Task: estimate the ML-r2SCAN+rVV10 result for amorphous (Te0.63Si0.37)O2 (remark: a learned potential made the glass).
Answer: mass per unit volume 4.54 g/cm^3

Task: estimate the ML-r2SCAN meta-GGA result for the LiInSe2(10-10) surface (No. 166).
Answer: ionization energy 6.03 eV

Q: What does ML-r2SCAN+rVV10 with HSE06 band edges give for a N_O center in Na2CdGeO4 (No. 121) (remark: further charges may be stable)?
A: The acceptor ionization energy (0/−) is 2.76 eV.

Q: What does ML-r2SCAN+rVV10 give for C22H16N6O10Zn (No. 2)?
A: The effective mass (holes) is 11.1 m_e.